Estimated by a model fitted to DFT

1. InP [F-43m], +6 state of interstitial W, zinc-blende: ML-r2SCAN diffusion barrier 2.61 eV
2. diamond cubic Si, Si vacancy next to interstitial C: estimated HSE06 (remark: shallow levels aren't counted) energy of the 0/-1 transition above the valence band top 0.93 eV
3. zinc-blende SiGe, In on Ge's site next to a vacancy of Ge, an ordered alloy: estimated HSE06 E_B (neutral) 0.82 eV
4. ZrO2, interstitial Mo, q = +6, tetragonal: ML-r2SCAN kinetic barrier to long-range diffusion 3.01 eV
5. 4H-SiC [P63mc], P in place of one C atom next to a vacancy on the Si site: surrogate HSE06 (remark: shallow levels aren't counted) -2/-3 ionization level above the VBM 2.78 eV
6. InGaZnO4 [P2/m], Y_Ga-F_i complex, an ordered alloy: ML-HSE06 (remark: shallow levels aren't counted) E(+1/0) − E_VBM 0.39 eV
7. zinc-blende GaAs, Te_As substitutional defect adjacent to an extra As atom between lattice sites: estimated HSE06 pair binding energy for a Fermi level at the valence band's top -0.49 eV
8. cubic Y2O3 [Ia-3], S_O-Ti_Y complex: estimated HSE06 (remark: shallow levels aren't counted) +3/+1 ionization level above the VBM 1.58 eV
9. Sc2O3 [Ia-3], +1 state of B_i, bixbyite: ML-predicted HSE06 kinetic barrier to long-range diffusion 1.77 eV
10. polar orthorhombic HfO2 [Pca21], Mo-on-Hf substitution immediately neighbouring the B_Hf substitutional defect: ML-HSE06 (remark: shallow levels aren't counted) ε(-1/-2) − E_V 4.69 eV
11. tetragonal SrTiO3, C atom occupying a Ti site next to a Li atom at an interstitial site: surrogate HSE06 binding energy at E_F = the conduction band's bottom 0.56 eV
12. β-Ga2O3 [C2/m], La_Ga-N_i pair: ML-HSE06 binding energy (positive if they attract) (between neutral defects) 0.14 eV
13. A-type La2O3, nearest-neighbor pair of Cl replacing an O atom and a C atom occupying a La site: ML-predicted HSE06 fixed-charge binding energy (q = -2) 2.02 eV
14. wurtzite GaN, complex of phosphorus replacing a gallium atom and a phosphorus atom occupying a nitrogen site: ML-HSE06 binding energy (attraction positive) for P_Ga(+2) + P_N(0) → P_Ga–P_N(+2) 0.46 eV
15. ZnS [F-43m], interstitial Co diffusion, zinc-blende, charge 0: ML-r2SCAN long-range migration barrier 0.45 eV
16. corundum (Al2O3), nearest-neighbor pair of an O interstitial and a S atom occupying an O site: estimated HSE06 (remark: shallow levels aren't counted) position of the +1/0 level above the VBM 2.33 eV
17. CaF2 [Fm-3m], selenium hopping via vacancies, fluorite-type, on F's site, paired with a vacancy of F, charge -2: surrogate r2SCAN activation energy for migration 3.13 eV
18. low quartz (SiO2), N replacing an O atom next to substitutional P on the O sublattice: ML-estimated HSE06 (remark: shallow levels aren't counted) transition level below conduction band (+1/0) 4.89 eV
19. zinc-blende ZnSe, Cu interstitial in charge state +2: ML-predicted r2SCAN diffusion barrier 0.42 eV
20. β-Si3N4, nearest-neighbor pair of a V_N vacancy and As on the N site: estimated HSE06 binding energy, neutral complex from neutral partners 1.21 eV
21. quartz-type GeO2, Ti atom occupying a Ge site beside a Te_O substitution: ML-predicted HSE06 pair binding energy at total charge +1 0.61 eV
22. 2H-WS2 [P63/mmc], Cl on the S sublattice paired with the Mn_i defect at nearest-neighbour distance: estimated HSE06 binding energy for Cl_S(0) + Mn_i(0) → Cl_S–Mn_i(0) 0.58 eV
23. HfZrO4 [Pc], substitutional Re on the Hf site next to a vacancy left by a missing Zr atom, an ordered alloy: ML-estimated HSE06 reaction energy gain for Re_Hf(0) + v_Zr(-4) → Re_Hf–v_Zr(-4) 0.28 eV
24. hafnon (HfSiO4), Cl substituting for O as a nearest neighbour of a vacant Hf site: surrogate HSE06 (remark: shallow levels aren't counted) transition level above valence band (-1/-3) 2.23 eV